# Values estimated by a neural network for possibly hypothetical materials (not calculations)

With ML-r2SCAN, we obtain for Na3Al(HPO4)(PO4)(OH) (space group Pm, monoclinic) an electron effective mass m* of 0.51 m₀.